- olivine Mn₂GeS₄(210) slab: ML-r2SCAN specific surface energy 0.50 J/m^2
- (SiO₂)₀.₈₉₅(Bi₂O₃)₀.₁₀₅ glass: ML-r2SCAN with HSE06's shift (remark: a learned potential made the glass; this method failed a lab check) predicted optical band gap (Tauc) 4.94 eV
- LiSr₂SbSe (space group P6₃/mmc, No. 194): an ML model of an optimally tuned hybrid with spin-orbit coupling predicted electronic band gap 1.81 eV
- SrO(110)–Pd(111) interface: ML-r2SCAN+rVV10 with HSE06 band edges n-SBH 2.37 eV
- Cu₇GaAl₆O₁₄ (space group C2/m, No. 12), Cl-on-O substitution (Cl_O): an ML model of the study of a defect (r2SCAN, against HSE06's band edges, with one trapped carrier's self-interaction removed) (remark: further charges may be stable) formation energy of the defect with the Fermi level at mid-gap, under growth conditions that favour it 3.79 eV
- Au₂Pd(101) slab (space group I4/mmm, No. 139): ML-r2SCAN WF 5.12 eV
- Be₄ThN₄ (space group Cmmm, No. 65): ML-r2SCAN ε_elec from r2SCAN 6.10
- β-Al0.75In0.5Ga0.75O3/β-AlGaO3 on β-AlScO3(001): an ML model of a dielectric-dependent hybrid with spin–orbit coupling (remark: this method failed a lab check) conduction band offset (β-AlGaO₃ relative to β-Al₀.₇₅In₀.₅Ga₀.₇₅O₃) 1.07 eV
- Ca₃As₂P (space group P-62m, No. 189), 300 K: ML-r2SCAN+rVV10 phonon thermal conductivity of the isotopically pure crystal 5.2 W/(m K)
- ScMgZrIr (space group F-43m, No. 216): ML-r2SCAN predicted electronic band gap 0.23 eV
- Rh5IrPt2 (space group I4/mmm): ML-r2SCAN incompressibility 290 GPa
- CaAu4Al (space group Cmmm): ML-r2SCAN incompressibility 106 GPa
- ZrRuRhZn(112) slab (space group Pmmm, No. 47): ML-r2SCAN DFT-r2SCAN adsorption energy of atomic carbon 1.43 eV
- Pd₆Ag₃Te (space group P2₁/m, No. 11): ML-r2SCAN incompressibility 136 GPa
- SrLa₂Pt₂S₈ (space group P4₂/mnm, No. 136): ML-r2SCAN predicted electronic band gap 1.01 eV
- La₃Zr₇Ni₄ (space group C2/m, No. 12): ML-r2SCAN bare plasma frequency ωpl 2.20 eV
- ZrPd₃Zn₂ (space group P-3m1, No. 164): ML-r2SCAN incompressibility 153 GPa
- AgAlTe₂(103) deposited on As₂Se₃(010): ML-r2SCAN+rVV10 with HSE06 band edges valence band offset (AgAlTe₂ relative to As₂Se₃) 0.40 eV
- CaPb₃Se(001) slab (space group P4/nmm, No. 129): ML-r2SCAN WF 3.59 eV
- Ca₃SrAu₃ (space group P2₁/m, No. 11): ML-r2SCAN bare plasma frequency ωpl 2.85 eV
- Ca₆Si₅N₂ (space group Pmmn, No. 59): ML-revTPSS E_form -0.76 eV per atom
- junction between Si₁₋ₓGeₓ (x = 0.125) and Ge, strained to Si₀.₄₃₇₅Ge₀.₅₆₂₅ (001): ML-HSE06 with spin–orbit coupling (remark: this method failed a lab check) valence band offset (Si₀.₈₇₅Ge₀.₁₂₅ relative to Ge) -0.70 eV
- Li2CrInSiTcO8 (space group I222): ML-HSE06 predicted electronic band gap 2.84 eV
- YHf4 (space group Imma): ML-r2SCAN incompressibility 87 GPa
- CeSnPN (space group R-3m, No. 166): ML-r2SCAN+rVV10 predicted electronic band gap 0.28 eV
- K2Ga3S7O3 (space group Cmc21): ML-HSE06 clamped-ion dielectric permittivity ε(∞) 3.43
- monolayer Bi2Te3 on ZrC(100): ML-r2SCAN+rVV10 energy per unit area to separate the interface into unrelaxed slabs 0.51 J/m^2
- LaScO₃ (space group Pnma, No. 62), Zr-on-La substitution (Zr_La): ML-r2SCAN with HSE06 band edges (remark: further charges may be stable) acceptor ionization energy (0/-) 5.44 eV
- (La₂O₃)₀.₄₁₈(HfO₂)₀.₄₈₂(GeO₂)₀.₀₉₉ glass: ML-r2SCAN with HSE06's shift (remark: a learned potential made the glass; this method failed a lab check) predicted optical band gap (Tauc) 5.29 eV
- SmPtN (space group P6₃/mmc, No. 194): ML-r2SCAN resistivity ρ at 300 K 28.0 μΩ cm
- LaV₄GeBO₁₅ (space group P1, No. 1), Si-on-B substitution (Si_B): ML-HSE06 (remark: further charges may be stable) donor level (+/0) above Ev 2.88 eV
- junction between InₓAl₁₋ₓSb (x = 0.25) and InAs₁₋ₓSbₓ (x = 0.125), strained to GaSb (110): ML-HSE06 with spin–orbit coupling (remark: this method failed a lab check) valence band offset (In₀.₂₅Al₀.₇₅Sb relative to InAs₀.₈₇₅Sb₀.₁₂₅) 0.30 eV